Estimated by a model fitted to DFT

ScGe2(010)/LaSn3(100) stack / estimated r2SCAN+rVV10 / work of separation: 1.8 J/m²
Ta5N6(0001)/Ta2C(0001) stack / estimated r2SCAN+rVV10 / work of separation: 2.8 J/m²
I4/mmm NbPd3(001) on Pm-3m TmMg(110) / estimated r2SCAN+rVV10 / work of separation: 3.8 J/m²
Ag(110)/LaSF(001) stack / estimated r2SCAN+rVV10 (remark: this method failed a lab check: work of separation) / work of separation: 0.9 J/m²
Co2AlSi2(0001)/Ti2AlN(0001) stack / estimated r2SCAN+rVV10 / work of separation: 4.5 J/m²
W5Si3-structured Mo5Si3(101)/Pb(001) interface / estimated r2SCAN+rVV10 (remark: this method has passed no lab check, and failed one on pairs that react) / work of separation: 1.9 J/m²
VNi3(112)/RuAl(100) stack / estimated r2SCAN+rVV10 / work of separation: 5.3 J/m²
K2MgH4(001)/PrOI(001) stack / estimated r2SCAN+rVV10 / work of separation: 0.1 J/m²
MgH2(100)/tetragonal BaTiO3(100) stack / estimated r2SCAN+rVV10 / work of separation: 1 J/m²
RhSi(111)/HfSe2(0001) stack / estimated r2SCAN+rVV10 (remark: this method failed a lab check: work of separation) / work of separation: 1.3 J/m²
Zn2V2O7(110)/LuTaO4(010) stack / estimated r2SCAN+rVV10 / work of separation: 1.7 J/m²
BaPd(010)/CaZnF4(112) stack / estimated r2SCAN+rVV10 (remark: this method failed a lab check: work of separation) / work of separation: 0.9 J/m²
Ti5Si4(001)/KCl(100) stack / estimated r2SCAN+rVV10 (remark: this method failed a lab check: work of separation) / work of separation: 0.6 J/m²
Cmcm TiSi2(010) on Pbam Bi2Al4O9(001) / estimated r2SCAN+rVV10 (remark: this method failed a lab check: work of separation) / work of separation: 1.3 J/m²
α-W(111)/CaAg(001) stack / estimated r2SCAN+rVV10 / work of separation: 2.4 J/m²
P63/mmc ZrNi3(0001) on P63/mmc InSe(0001) / estimated r2SCAN+rVV10 (remark: this method failed a lab check: work of separation) / work of separation: 1.3 J/m²
LaZn(111)/SrTiO3(100) stack / estimated r2SCAN+rVV10 (remark: this method failed a lab check: work of separation) / work of separation: 2.4 J/m²
Sn(101)/WC(11-20) stack / estimated r2SCAN+rVV10 / work of separation: 2.6 J/m²
K2PtCl4(201)/t-ZrO2(100) stack / estimated r2SCAN+rVV10 / work of separation: 0.6 J/m²
Mo2B(001)/Pt2Si3(10-10) stack / estimated r2SCAN+rVV10 / work of separation: 3.8 J/m²
α-W(111)/Pd13Te3(111) stack / estimated r2SCAN+rVV10 / work of separation: 5.1 J/m²
Ti8C5(01-12)/LaPd3(100) stack / estimated r2SCAN+rVV10 / work of separation: 4 J/m²
CoGe(100)/HfW2(111) stack / estimated r2SCAN+rVV10 / work of separation: 4.5 J/m²
CoPt(001)/rhombohedral Al2O3(0001) stack / estimated r2SCAN+rVV10 (remark: this method failed a lab check: work of separation) / work of separation: 1.3 J/m²
MoN(10-10)/LiTl(110) stack / estimated r2SCAN+rVV10 / work of separation: 1.7 J/m²
Cu3Ge(001)/Au(100) stack / estimated r2SCAN+rVV10 / work of separation: 2.3 J/m²
Zr2Si(211)/NdOBr(001) stack / estimated r2SCAN+rVV10 (remark: this method failed a lab check: work of separation) / work of separation: 0.5 J/m²
VN(100)/Nb3Ge(110) stack / estimated r2SCAN+rVV10 / work of separation: 3.3 J/m²
TaRuSb(100)/MgSe2(110) stack / estimated r2SCAN+rVV10 / work of separation: 2.1 J/m²
Ti3Ge(110)/Ni2Si(001) stack / estimated r2SCAN+rVV10 / work of separation: 3.9 J/m²
P63/mmc Zr(0001) on R-3m Ba3P2O8(0001) / estimated r2SCAN+rVV10 (remark: this method failed a lab check: work of separation) / work of separation: 0.8 J/m²
LaB6(111)/4H SiC(0001)B stack / estimated r2SCAN+rVV10 (remark: this method failed a lab check: work of separation) / work of separation: 3.1 J/m²